Output of a DFT surrogate for materials that may not exist

## MgMnRu4Hg2 in P4/mmm
ML-DFT-r2SCAN results
transport spin polarisation: 14 %